A fitted model's guesses for materials that may not exist.

At the ML-HSE06 + spin-orbit coupling level, the aluminum antimonide/Hg<sub>0.375</sub>Cd<sub>0.625</sub>S<sub>0.625</sub>Se<sub>0.0625</sub>Te<sub>0.3125</sub> interface on GaSb(110) (remark: this method failed a lab check) shows a CBO (second layer − the first layer) of -1.4 eV.
According to ML-HSE06 + spin-orbit coupling, the Al<sub>0.125</sub>Ga<sub>0.875</sub>As<sub>0.125</sub>Sb<sub>0.875</sub>/In<sub>0.1875</sub>Al<sub>0.75</sub>Ga<sub>0.0625</sub>As interface on GaAs(001) (remark: this method failed a lab check) has a CBO (second layer − the first layer) of 0.0 eV.
According to ML-HSE06 + spin-orbit coupling, the InAlP (81.25% In)/Al<sub>0.75</sub>Ga<sub>0.25</sub>As<sub>0.8125</sub>P<sub>0.1875</sub> interface on GaAs(001) (remark: this method failed a lab check) has a CBO (second layer − the first layer) of 0.1 eV.
At the ML-HSE06 + spin-orbit coupling level, the InGaSb (68.75% In)/AlGaSb (37.5% Al) interface on In<sub>0.25</sub>Al<sub>0.75</sub>Sb(001) (remark: this method failed a lab check) shows a CBO (second layer − the first layer) of 0.4 eV.
At the ML-HSE06 + spin-orbit coupling level, Al0.5625Ga0.4375As/Al0.625Ga0.375P0.75Sb0.25 on Ge(110) (remark: this method failed a lab check) shows a CBO (second layer − the first layer) of -0.2 eV.
According to ML-HSE06 + spin-orbit coupling, the zinc selenide/In<sub>0.3125</sub>Ga<sub>0.6875</sub>As<sub>0.1875</sub>P<sub>0.8125</sub> interface on GaAs(001) (remark: this method failed a lab check) has a CBO (second layer − the first layer) of 0.0 eV.
According to ML-HSE06 + spin-orbit coupling, the zinc oxide/AlGaN (37.5% Al) interface on AlN(0001) (remark: this method failed a lab check) has a CBO (second layer − the first layer) of 0.9 eV.
At the ML-HSE06 + spin-orbit coupling level, the InGaAs (25% In)/AlGaAs (68.75% Al) interface on GaAs(001) (remark: this method failed a lab check) shows a CBO (second layer − the first layer) of 0.5 eV.